Surrogate-model predictions for materials that may not exist:

an ML model of a learned potential predicts that melt-quenched amorphous (GeO2)0.563(Y2O3)0.198(MgO)0.24 has a density of 4.22 g/cm³.
an ML model of a learned potential predicts that melt-quenched amorphous As29Sb18Te53 (at.%) has a density of 5.69 g/cm³.
an ML model of a learned potential gives melt-quenched amorphous Y0.44Ti0.29Mg0.27O1.061N0.299 a density of 4.45 g/cm³.
an ML model of a learned potential gives melt-quenched amorphous Ga5Si8S87 (at.%) a density of 1.98 g/cm³.
an ML model of a learned potential gives melt-quenched amorphous Si0.42Ta0.32Y0.26O1.824N0.137 a density of 4.94 g/cm³.
an ML model of a learned potential predicts that melt-quenched amorphous (Al2O3)0.44(La2O3)0.43(Sc2O3)0.13 has a density of 4.71 g/cm³.
an ML model of a learned potential predicts that melt-quenched amorphous Si7As28Sb30S35 (at.%) has a density of 4.14 g/cm³.
an ML model of a learned potential predicts that amorphous As17Ge14S55Se14 has a density of 2.90 g/cm³.
an ML model of a learned potential predicts that amorphous As46Mg41Y13 oxide has a density of 3.84 g/cm³.
an ML model of a learned potential gives amorphous Si89Ta8Sr3 oxynitride with 39% N a density of 3.20 g/cm³.
an ML model of a learned potential gives amorphous Si55Al24Sc14Y7 oxynitride with 6% N a density of 2.81 g/cm³.
an ML model of a learned potential predicts that amorphous Ge57Sc39Cr4 oxide has a density of 3.70 g/cm³.
an ML model of a learned potential predicts that melt-quenched amorphous Ge8As7Te15Se70 (at.%) has a density of 4.39 g/cm³.
an ML model of a learned potential gives melt-quenched amorphous Ge16As25S59 (at.%) a density of 2.83 g/cm³.
an ML model of a learned potential predicts that amorphous Si54Y39Mg7 oxide has a density of 3.55 g/cm³.
an ML model of a learned potential predicts that amorphous Sb74Sr26 oxide has a density of 4.48 g/cm³.
an ML model of a learned potential predicts that amorphous Y56Sb37Ta7 oxynitride with 37% N has a density of 5.40 g/cm³.
an ML model of a learned potential predicts that amorphous Al65Ti29Mg6 oxide has a density of 3.41 g/cm³.
an ML model of a learned potential gives melt-quenched amorphous Ge0.51La0.3Ta0.13Sc0.06O1.126N0.506 a density of 5.50 g/cm³.
an ML model of a learned potential gives melt-quenched amorphous As17Se22S61 (at.%) a density of 2.87 g/cm³.
an ML model of a learned potential gives amorphous Ge28As25Ga13Te34 a density of 5.14 g/cm³.
an ML model of a learned potential gives melt-quenched amorphous Ge17As18Se13S52 (at.%) a density of 2.94 g/cm³.
an ML model of a learned potential predicts that melt-quenched amorphous (TiO2)0.593(Al2O3)0.163(SiO2)0.244 has a density of 3.39 g/cm³.
an ML model of a learned potential gives melt-quenched amorphous (TiO2)0.75(Ga2O3)0.131(La2O3)0.119 a density of 4.90 g/cm³.